Q: What does ML-r²SCAN+rVV10 give for Ir(111) on a Ni2Si(210) substrate (remark: this method failed a lab check)?
A: The separation work is 4.50 J/m².

Task: estimate the ML-r²SCAN+rVV10 result for H11C9NO3 in Imm2.
Answer: predicted electronic band gap 3.35 eV

Q: What does ML-r²SCAN+rVV10 give for K4SnSiSe6 in P1?
A: The effective mass of electrons is 1.22 m_0.

Q: What does ML-r²SCAN+U+rVV10 give for the (011) surface of C17H15CuNO4 in P-1?
A: The ionization energy is 5.54 eV.

Task: estimate the ML-r2SCAN result for Mg13InGa7Se7(10-17) in R3.
Answer: surface energy γ 0.55 J/m²

Task: estimate the ML-r2SCAN result for Sr3La4InSbO12 in P21/c.
Answer: static relative permittivity 26.0

Task: estimate the ML-r²SCAN and r²SCAN+rVV10 result for ordered Ga0.5Al0.5Sb in R3m.
Answer: static relative permittivity 13.7

Task: estimate the ML-r²SCAN+U result for Ca16Nb8O31 in P1.
Answer: shear modulus 67 GPa

Task: estimate the ML-r2SCAN result for PtAuAsS2 in Pc.
Answer: predicted electronic band gap 0.23 eV

Task: estimate the ML-r²SCAN+U+rVV10 result for La2ZnO4 in Immm.
Answer: incompressibility 130 GPa

Task: estimate the ML-r2SCAN result for Ba9Hf4Mg6Mo8 in C2/m.
Answer: predicted electronic band gap 0.00 eV

Task: estimate the ML-r²SCAN+rVV10 result for Mg2Si(111) (Fm-3m) on top of InGaAs2(100) (P-4m2) [zincblende (110)] (remark: this method failed a lab check).
Answer: ideal work of separation (W_sep) 0.80 J/m²